Crystal & Symmetry & System & Functional & Remark & Result \\
\hline
CsAcF$_{4}$ & P4/mmm & F$_{i}$ center & ML-r2SCAN with HSE06 band edges & further charges may be stable & transition level above valence band (+1/0) 0.72 eV \\
Zr$_{6}$O$_{2}$N(10-10) surface & P-31m & - & ML-r2SCAN meta-GGA & - & work function 3.06 eV \\
Fe(110)/Nb$_{2}$C(0001) interface & - & - & ML-r2SCAN+rVV10 & this method failed a lab check & work of separation 5.09 J/m² \\
CuZn$_{2}$ & I4$_{1}$/amd & zinc vacancy (V$_{Zn}$) diffusion, path: the easiest & ML-r2SCAN on a learned potential's paths & - & migration barrier 0.34 eV \\
Pd(111)/Sb$_{2}$O$_{3}$(100) interface & - & - & ML-r2SCAN+rVV10 & this method failed a lab check & work of separation 0.99 J/m² \\
K$_{2}$CaSn$_{3}$P$_{4}$Se$_{2}$S$_{13}$ & P-31m & - & ML-r2SCAN+rVV10 & - & shear modulus 11.9 GPa \\
SnTeF$_{6}$(0001) surface & R-3 & from the bulk band edges & ML-HSE06 hybrid DFT & - & ionization potential 7.11 eV \\
Ca5Cu2 & C2/c & - & ML-r2SCAN meta-GGA & - & bulk modulus 25.6 GPa \\
SCa$_{10}$Ge$_{2}$ & Fmmm & - & ML-r2SCAN meta-GGA & - & predicted band gap 0.00 eV \\
TiAl(101)/B$_{2}$O$_{3}$(01−11) interface & - & - & ML-r2SCAN+rVV10 with HSE06 band edges & - & electron barrier 3.05 eV \\
BaSrSiO$_{4}$ & P3 & - & ML-r2SCAN meta-GGA & - & electron effective mass 0.47 m_e \\
Ru(0001)/Zr-terminated CaZrO$_{3}$(010) interface & - & - & ML-r2SCAN+rVV10 & this method failed a lab check & work of separation 1.75 J/m² \\